Estimates, from a fitted model

Each compound, then its ML-estimated C_12 [gigapascals]
B₀.₉C₀.₁ | 117
Pd₀.₁₇Au₀.₈₃ | 161
Ni4OF6 | 101
Al4 Pd9 | 136
Ta3P7 | 74
Bi0.97Ge0.03As (R3m) | 26.2
Ge1 Ta3 | 133
CuHg4 | 44.3
In2 Tl1 | 34.8
Co6 Na2 O16 Si3 Te1 | 82
Ge1 Pd3 | 143
Yb₀.₇Gd₀.₃AlTeO₆ | 98
Co1 W1 | 225
LaCsPtSe4 | 19.4
K₃N₀.₈W₀.₂ | 8.7
B10 Fe29 Nd3 Si4 | 98